A neutral vacant nitrogen site (Va(N)) in rock-salt AlN (at the N-rich extreme) was studied in ML-r²SCAN, where its unrelaxed formation energy equals 6.6 eV.